Surrogate-model predictions

formula & method & work of separation [J m-2] \\
\hline
Ba2SnO4(001) [I4/mmm]/AuI(001) [P4_2/ncm] interface & surrogate r2SCAN+rVV10 & 0.38 \\
Nb5Se4(110) [I4/m]/ScNi2(100) [Fd-3m] interface & surrogate r2SCAN+rVV10 & 2.04 \\
Cu(111) [Fm-3m]/Al(100) [Fm-3m] interface & surrogate r2SCAN+rVV10 & 3.04 \\
RuAl2(101) [Fddd]/RbTbSe2(11-20) [R-3m] interface & surrogate r2SCAN+rVV10 & 1.04 \\